Within ML-r2SCAN+rVV10, SnVO2(OH)2 (space group Pmn2_1, orthorhombic) is found to have a largest atom-resolved magnetic moment of 0.82 Bohr magnetons.